Predictions of a model fitted to DFT for possibly hypothetical materials (not first-principles results)

Calculations on Te0.59Se0.21Sb0.2 glass with ML-r2SCAN with HSE06's shift (remark: a learned potential made the glass; this method failed a lab check) yield a predicted Tauc bandgap Eg of 0.62 eV.

Calculations on the Al0.4375Ga0.5625As/Al0.3125Ga0.6875As0.1875P0.8125 heterojunction (substrate: AlAs0.375P0.625(001)) with ML-HSE06 with spin–orbit coupling (remark: this method failed a lab check) yield a ΔEc (Al0.3125Ga0.6875As0.1875P0.8125 relative to Al0.4375Ga0.5625As) of -0.16 eV.